ML estimates for known or invented materials (not first-principles results).

[ML-r2SCAN] YPdSb [F-43m]: estimated volume deformation potential of the minimum direct band gap = -2.4 eV
[ML-r²SCAN with HSE06 band edges] stannite Cu2HgSnS4, S-site N (remark: further charges may be stable): trap depth Ec − Et (1-/0) = 0.5 eV